Y4SbAs2Te (P2/m) was studied in ML-r²SCAN+rVV10, where its E_f equals -1.7 eV/atom. Cs2CaCdBr6 (P-3m1) was studied in ML-r²SCAN+rVV10, where its E_f equals -1.9 eV/atom.